Estimates, from a fitted model

# ML-estimated ion-clamped dielectric constant; ML-estimated volume per atom [Å³]; ML-estimated modulus of compression [GPa]; ML-estimated thermal conductivity [W m⁻¹ K⁻¹]; ML-estimated formation enthalpy [eV/atom]
PrFe4P10.8As1.2 is 20.6 14.28 148 6.6 -0.57
potassium iron sulfide K3FeS3 is 3.86 27.6 22.7 1.5 -1.21
aluminum indium nitride Al0.6In0.4N is 4.86 12.16 173 22 -0.98
aluminum telluride AlTe2 is 9.3 31.6 22.2 1.5 -0.48
PrNbSe4 is 10.3 24.8 65 1.0 -1.38
N6O is 2.68 13.60 8.1 2.3 0.54
barium copper titanium oxide BaCu3Ti4O12 is 6.2 10.62 177 2.9 -2.61
barium lutetium titanium oxide Ba6Lu2Ti4O17 is 4.33 14.75 119 1.8 -3.48